Calculated results with some random noise added

We ran approximate HSE06 on Al on the Hf site paired with a F_i interstitial in monoclinic HfO2 (remark: Al_Hf–F_i(0) can rearrange into a lower defect; Al_Hf–F_i can rearrange into a lower defect) and found that its position of the 0/-2 level above the VBM is 2.04 eV.
When Hf on Al's site next to O on N's site in wurtzite AlN is calculated with approximate HSE06, the ε(0/-1) − E_V is 5.3 eV.
When Y at a site normally held by Al paired with substitutional Mg on the Al site at nearest-neighbour distance in sapphire (Al2O3) is calculated with approximate HSE06, the stabilization energy of the pair in Mg_Al(0) + Y_Al(0) → Mg_Al–Y_Al(0) is 0.42 eV.
When F in place of one C atom paired with a C vacancy in 4H-SiC is calculated with approximate HSE06, the binding energy (positive if they attract) (F_C(+1) + v_C(0) → F_C–v_C(+1)) is 1.89 eV.
We ran approximate HSE06 on the 1NN complex of Ga at a site normally held by Zr with the Cl_O substitutional defect in monoclinic ZrO2 (space group P21/c) and found that its binding energy (positive if they attract) (between neutral defects) is 5.53 eV.
We ran approximate HSE06 on an indium vacancy beside tin at an indium site in crystalline InGaZnO4, with Ga and Zn ordered in rows and found that its complex binding energy, Sn_In(+1) + v_In(-3) → Sn_In–v_In(-2) is 1.47 eV.
When La occupying one Hf site as a nearest neighbour of the Mg-on-Hf substitution in Hf0.5Zr0.5O2 in hafnia's polar orthorhombic form, with Hf and Zr in alternate (001) planes is calculated with approximate HSE06, the position of the -1/-3 level above the VBM is 1.52 eV.
When P on the Si site next to Sb substituting for Si in diamond cubic Si (space group Fd-3m) is calculated with approximate HSE06, the complex binding energy, P_Si(+1) + Sb_Si(+1) + e⁻ → P_Si–Sb_Si(+1) is -0.03 eV.
We ran approximate HSE06 on a Sn_Si substitution paired with interstitial Na in alpha-quartz SiO2 (space group P3221) and found that its transition level above valence band (+1/0) is 5.1 eV.
We ran approximate HSE06 on Si substituting for C immediately neighbouring Si substituting for C in C (space group Fd-3m) and found that its binding energy (positive if they attract) (between neutral defects) is -2.61 eV.